Machine-learning estimates, not calculations

{"compound": "3C-SiC", "system": "pair made of oxygen at an interstitial site and titanium replacing silicon", "method": "estimated HSE06", "complex binding energy for neutral defects (positive = bound) [eV]": 0.79}